Throughout this document, values are a machine-learned model's estimates of what the named functional would produce, not calculations or measurements. Some random noise has been added.

At the surrogate DFT-HSE06 level, the pairing energy (energy released on pairing) for neutral defects for the Au–Cl complex (Au$_{i}$–Cl$_{i}$) in diamond-cubic Ge is 1.0 eV.
For antimony (0001) on rutile-type titanium dioxide (110) with an amount of Cl equivalent to 1.17 ML between them (remark: this method failed a lab check: a work of adhesion's change between two substrates), the surrogate r2SCAN+rVV10 work of separation is 0.3 J m-2.
Note that the surrogate DFT-r2SCAN relaxed work of adhesion for a layer of nickel (111) on a substrate of hafnium silicate (100) with 14.0 O atoms per square nanometre sandwiched between them (remark: not checked against measurements) is 0.3 J m-2.
The predicted segregation energy per atom (most stable interface position minus a position inside the semiconductor) for an extra Cu atom between lattice sites at the plane of contact between osmium (hcp) and silicon (110) (remark: an idealized interface), using surrogate DFT-r2SCAN, is -1.36 eV.
The surrogate DFT-HSE06 number for the pairing energy for neutral pair from neutral constituents (positive means attraction) of the Li_i–Ru_Sc complex in cubic scandium(III) oxide (Ia-3, No. 206) is 1.4 eV.
For an antimony-on-arsenic substitution neighboring a chlorine-on-arsenic substitution in zinc-blende GaAs (F4̄3m, cubic), surrogate DFT-HSE06 gives the binding energy (positive if they attract) (between neutral defects) as 0.5 eV.
For the interstitial detachment energy (cost of moving the added interstitial far from the cluster, all species neutral) of a single Au interstitial held at a single Ga2V defect in diamond cubic Si (Fd-3m), surrogate DFT-HSE06 yields 5.26 eV.
